ML estimates for possibly hypothetical materials (not simulated directly).

Ca$_x$Pb$_{1-x}$SnO$_3$ (x = 0.5)/SrZr$_x$Hf$_{1-x}$O$_3$ (x = 0.75) heterojunction (substrate: Ba$_{0.5}$Ca$_{0.5}$TiO$_3$(001)) / an ML model of a dielectric-dependent hybrid with spin–orbit coupling (remark: this method failed a lab check) / electron barrier from the first layer into the second 1.24 eV
SrZr$_x$Hf$_{1-x}$O$_3$ (x = 0.75)/BiSc$_x$Lu$_{1-x}$O$_3$ (x = 0.5) heterojunction (substrate: SrTiO$_3$(001)) / an ML model of a dielectric-dependent hybrid with spin–orbit coupling (remark: this method failed a lab check) / electron barrier from the first layer into the second -1.07 eV
AgTaO$_3$/PbHf$_x$Ti$_{1-x}$O$_3$ (x = 0.25) heterojunction (substrate: CaTiO$_3$(001)) / an ML model of a dielectric-dependent hybrid with spin–orbit coupling (remark: this method failed a lab check) / electron barrier from the first layer into the second -0.30 eV
β-(In$_x$Ga$_{1-x}$)$_2$O$_3$ (x = 0.25)/β-Al$_{0.5}$In$_{0.25}$Ga$_{1.25}$O$_3$ heterojunction (substrate: β-Al$_{1.25}$In$_{0.5}$Ga$_{0.25}$O$_3$(−201)) / an ML model of a dielectric-dependent hybrid with spin–orbit coupling (remark: this method failed a lab check) / electron barrier from the first layer into the second 0.39 eV
PbTiO3/K0.5Ag0.5SbO3 on CaHfO3(001) / an ML model of a dielectric-dependent hybrid with spin–orbit coupling (remark: this method failed a lab check) / electron barrier from the first layer into the second -1.85 eV
PbTiO$_3$/K$_x$Ag$_{1-x}$TaO$_3$ (x = 0.5) heterojunction (substrate: BiAlO$_3$(001)) / an ML model of a dielectric-dependent hybrid with spin–orbit coupling (remark: this method failed a lab check) / electron barrier from the first layer into the second 0.19 eV
PbTi0.5Ge0.5O3/PbZr0.25Ge0.75O3 on SrTiO3(001) / an ML model of a dielectric-dependent hybrid with spin–orbit coupling (remark: this method failed a lab check) / electron barrier from the first layer into the second -0.11 eV
LaInO3/La0.5Bi0.5ScO3 on PbHfO3(001) / an ML model of a dielectric-dependent hybrid with spin–orbit coupling (remark: this method failed a lab check) / electron barrier from the first layer into the second -0.48 eV
La$_{0.5}$Y$_{0.5}$Al$_{0.5}$Sc$_{0.5}$O$_3$/Ba$_{0.5}$Ca$_{0.5}$Sn$_{0.25}$Ge$_{0.75}$O$_3$ heterojunction (substrate: LaScO$_3$(001)) / an ML model of a dielectric-dependent hybrid with spin–orbit coupling (remark: this method failed a lab check) / electron barrier from the first layer into the second -3.93 eV
β-(Al$_x$Ga$_{1-x}$)$_2$O$_3$ (x = 0.25)/β-(Al$_x$Ga$_{1-x}$)$_2$O$_3$ (x = 0.625) heterojunction (substrate: β-Al$_{1.5}$In$_{0.25}$Ga$_{0.25}$O$_3$(001)) / an ML model of a dielectric-dependent hybrid with spin–orbit coupling (remark: this method failed a lab check) / electron barrier from the first layer into the second 0.76 eV
β-(In$_x$Ga$_{1-x}$)$_2$O$_3$ (x = 0.125)/β-AlIn$_x$Ga$_{1-x}$O$_3$ (x = 0.5) heterojunction (substrate: β-AlGaO$_3$(−201)) / an ML model of a dielectric-dependent hybrid with spin–orbit coupling (remark: this method failed a lab check) / electron barrier from the first layer into the second 0.29 eV
KTa$_x$Sb$_{1-x}$O$_3$ (x = 0.5)/CaSnO$_3$ heterojunction (substrate: SrTiO$_3$(001)) / an ML model of a dielectric-dependent hybrid with spin–orbit coupling (remark: this method failed a lab check) / electron barrier from the first layer into the second -0.40 eV
SrHfO$_3$/NaNbO$_3$ heterojunction (substrate: Sr$_{0.5}$Ca$_{0.5}$Zr$_{0.75}$Ti$_{0.25}$O$_3$(001)) / an ML model of a dielectric-dependent hybrid with spin–orbit coupling (remark: this method failed a lab check) / electron barrier from the first layer into the second -2.67 eV
Ba$_{0.5}$Pb$_{0.5}$Zr$_{0.5}$Hf$_{0.5}$O$_3$/PbHfO$_3$ heterojunction (substrate: KTaO$_3$(001)) / an ML model of a dielectric-dependent hybrid with spin–orbit coupling (remark: this method failed a lab check) / electron barrier from the first layer into the second -0.72 eV
β-Al0.5In0.25Ga1.25O3/β-AlGaO3 on β-Al0.25Ga1.75O3(−201) / an ML model of a dielectric-dependent hybrid with spin–orbit coupling (remark: this method failed a lab check) / electron barrier from the first layer into the second 0.58 eV
SrZrO3/LaAl0.25Y0.75O3 on CaZrO3(001) / an ML model of a dielectric-dependent hybrid with spin–orbit coupling (remark: this method failed a lab check) / electron barrier from the first layer into the second 1.39 eV
Sr$_{0.5}$Pb$_{0.5}$Ti$_{0.75}$Ge$_{0.25}$O$_3$/PbZr$_x$Sn$_{1-x}$O$_3$ (x = 0.5) heterojunction (substrate: CaZrO$_3$(001)) / an ML model of a dielectric-dependent hybrid with spin–orbit coupling (remark: this method failed a lab check) / electron barrier from the first layer into the second 0.36 eV
SrHfO$_3$/SrHf$_x$Sn$_{1-x}$O$_3$ (x = 0.5) heterojunction (substrate: GdScO$_3$(001)) / an ML model of a dielectric-dependent hybrid with spin–orbit coupling (remark: this method failed a lab check) / electron barrier from the first layer into the second 0.34 eV
YInO3/PbTiO3 on BaSnO3(001) / an ML model of a dielectric-dependent hybrid with spin–orbit coupling (remark: this method failed a lab check) / electron barrier from the first layer into the second -1.29 eV
LaGa$_x$In$_{1-x}$O$_3$ (x = 0.75)/AgSbO$_3$ heterojunction (substrate: BaTiO$_3$(001)) / an ML model of a dielectric-dependent hybrid with spin–orbit coupling (remark: this method failed a lab check) / electron barrier from the first layer into the second -3.68 eV
PbHfO$_3$/YScO$_3$ heterojunction (substrate: Sr$_{0.5}$Ca$_{0.5}$HfO$_3$(001)) / an ML model of a dielectric-dependent hybrid with spin–orbit coupling (remark: this method failed a lab check) / electron barrier from the first layer into the second 2.51 eV
β-AlIn0.5Ga0.5O3/β-Al1.5Ga0.5O3 on β-In0.25Ga1.75O3(010) / an ML model of a dielectric-dependent hybrid with spin–orbit coupling (remark: this method failed a lab check) / electron barrier from the first layer into the second 1.28 eV
β-(Al$_x$Ga$_{1-x}$)$_2$O$_3$ (x = 0.625)/β-(In$_x$Ga$_{1-x}$)$_2$O$_3$ (x = 0.125) heterojunction (substrate: β-Al$_{0.5}$Ga$_{1.5}$O$_3$(001)) / an ML model of a dielectric-dependent hybrid with spin–orbit coupling (remark: this method failed a lab check) / electron barrier from the first layer into the second -1.35 eV
β-Al1.5In0.5O3/β-Ga2O3 on β-Al0.5Ga1.5O3(010) / an ML model of a dielectric-dependent hybrid with spin–orbit coupling (remark: this method failed a lab check) / electron barrier from the first layer into the second -0.79 eV
β-(Al$_x$Ga$_{1-x}$)$_2$O$_3$ (x = 0.75)/β-(Al$_x$Ga$_{1-x}$)$_2$O$_3$ (x = 0.375) heterojunction (substrate: β-Al$_{0.25}$Ga$_{1.75}$O$_3$(010)) / an ML model of a dielectric-dependent hybrid with spin–orbit coupling (remark: this method failed a lab check) / electron barrier from the first layer into the second -0.71 eV
CaHfO3/CaSnO3 on Ba0.5Pb0.5HfO3(001) / an ML model of a dielectric-dependent hybrid with spin–orbit coupling (remark: this method failed a lab check) / electron barrier from the first layer into the second -2.53 eV
NaSbO$_3$/LaAlO$_3$ heterojunction (substrate: KTaO$_3$(001)) / an ML model of a dielectric-dependent hybrid with spin–orbit coupling (remark: this method failed a lab check) / electron barrier from the first layer into the second 3.00 eV
LaAl$_x$Sc$_{1-x}$O$_3$ (x = 0.75)/Ba$_x$Pb$_{1-x}$TiO$_3$ (x = 0.5) heterojunction (substrate: Ca$_{0.5}$Pb$_{0.5}$SnO$_3$(001)) / an ML model of a dielectric-dependent hybrid with spin–orbit coupling (remark: this method failed a lab check) / electron barrier from the first layer into the second -2.58 eV
BaSnO3/BiScO3 on LaScO3(001) / an ML model of a dielectric-dependent hybrid with spin–orbit coupling (remark: this method failed a lab check) / electron barrier from the first layer into the second 1.40 eV
Sr$_{0.5}$Pb$_{0.5}$Zr$_{0.5}$Sn$_{0.5}$O$_3$/LaScO$_3$ heterojunction (substrate: Sr$_{0.5}$Pb$_{0.5}$HfO$_3$(001)) / an ML model of a dielectric-dependent hybrid with spin–orbit coupling (remark: this method failed a lab check) / electron barrier from the first layer into the second 1.20 eV
KNbO$_3$/PbSnO$_3$ heterojunction (substrate: SrZr$_{0.5}$Ti$_{0.5}$O$_3$(001)) / an ML model of a dielectric-dependent hybrid with spin–orbit coupling (remark: this method failed a lab check) / electron barrier from the first layer into the second 0.63 eV
SrSnO$_3$/SrZr$_x$Hf$_{1-x}$O$_3$ (x = 0.25) heterojunction (substrate: BaSnO$_3$(001)) / an ML model of a dielectric-dependent hybrid with spin–orbit coupling (remark: this method failed a lab check) / electron barrier from the first layer into the second 2.33 eV